{"formula": "Rb3Bi7O9S3", "sg": "P63", "xc": "ML-r2SCAN", "estimated smallest direct gap [eV]": 2.27}
{"formula": "Fr₂I₆KY", "sg": "Fm3̄m", "xc": "ML-HSE06", "estimated smallest direct gap [eV]": 4.38}
{"formula": "C₄H₁₀Cl₂O₁₀Zn", "sg": "C2/c", "xc": "ML-r²SCAN+rVV10", "estimated smallest direct gap [eV]": 4.51}
{"formula": "F₆INbO₂", "sg": "P2/c", "xc": "ML-HSE06", "estimated smallest direct gap [eV]": 5.03}
{"formula": "AgAsS₃Zn", "sg": "Cc", "xc": "ML-r²SCANh", "estimated smallest direct gap [eV]": 2.94}
{"formula": "YbTaO4", "sg": "C2/c", "xc": "ML-HSE06", "estimated smallest direct gap [eV]": 4.73}
{"formula": "N₂O₆W", "sg": "P2₁", "xc": "ML-HSE06", "estimated smallest direct gap [eV]": 3.67}
{"formula": "AsCsSe₂", "sg": "P2₁/c", "xc": "ML-HSE06", "estimated smallest direct gap [eV]": 2.20}
{"formula": "Ba₅Ca₂Sb₆Zn₂", "sg": "I4̄", "xc": "ML-HSE06", "estimated smallest direct gap [eV]": 1.22}
{"formula": "YSb3Te6", "sg": "R-3m", "xc": "ML-HSE06+D3", "estimated smallest direct gap [eV]": 0.99}
{"formula": "CrF₇Li₂Ni", "sg": "P1", "xc": "ML-HSE06", "estimated smallest direct gap [eV]": 5.42}
{"formula": "CuIn₂N₅Si₂", "sg": "Pnma", "xc": "ML-r2SCAN", "estimated smallest direct gap [eV]": 0.77}
{"formula": "LaErO3", "sg": "P3m1", "xc": "ML-r²SCAN+U", "remark": "4f levels left out", "estimated smallest direct gap [eV]": 4.63}
{"formula": "F₇La₂PbSe", "sg": "P1̄", "xc": "ML-HSE06", "estimated smallest direct gap [eV]": 2.56}
{"formula": "N₆Na₃UZr₂", "sg": "C2/m", "xc": "ML-r2SCAN", "estimated smallest direct gap [eV]": 1.36}
{"formula": "As₂TeZn₄", "sg": "Fd3̄m", "xc": "ML-HSEsol", "estimated smallest direct gap [eV]": 0.84}
{"formula": "O₅PtSr₃", "sg": "Fm3̄m", "xc": "ML-r2SCAN", "estimated smallest direct gap [eV]": 1.64}
{"formula": "Na3Sr8CaSb7", "sg": "P21", "xc": "ML-r2SCAN", "estimated smallest direct gap [eV]": 1.41}
{"formula": "Ag₁₅C₆N₃O₁₀P₂", "sg": "P2₁", "xc": "ML-HSE06", "estimated smallest direct gap [eV]": 2.07}
{"formula": "F₆NaTlW", "sg": "P3̄1c", "xc": "ML-HSE06", "estimated smallest direct gap [eV]": 2.40}
{"formula": "Bi₂CaO₄", "sg": "C2/m", "xc": "ML-r2SCAN", "estimated smallest direct gap [eV]": 2.70}
{"formula": "Ba2ScAlSe5", "sg": "Cmmm", "xc": "ML-HSE06", "estimated smallest direct gap [eV]": 2.35}
{"formula": "PbZn12Ge5O24", "sg": "P1", "xc": "ML-r²SCANh", "estimated smallest direct gap [eV]": 2.78}
{"formula": "As₂K₄Mg₃S₂", "sg": "Cccm", "xc": "ML-HSE06+D3", "estimated smallest direct gap [eV]": 2.46}